* Ti3SiO8 (100) in Cmmm: ML-r2SCAN meta-GGA ionization potential 7.64 eV
* NaCuSnS2 (101) in Pnma: ML-r2SCAN+rVV10 ionization potential 3.62 eV